formula & symmetry & theory & remark & result \\
\hline
NbC (100) [Fm$\bar{3}$m]/CaTiO$_{3}$ (010) [Pnma] & - & ML-r2SCAN+rVV10 with HSE06 band edges & this method failed a lab check & electron injection barrier 0.36 eV \\
monolayer PbI2 on CoSi2(111) & - & ML-r2SCAN+rVV10 & - & unrelaxed separation energy per unit area 0.25 J/m² \\
Ga4Si2HgS13 & C2 & ML-r2SCAN & - & CBM effective mass 1.09 mₑ \\
RuAl (110) bonded to ZnTiO$_{3}$ (0001) & - & ML-r2SCAN+rVV10 with HSE06 band edges & - & electron injection barrier 1.65 eV \\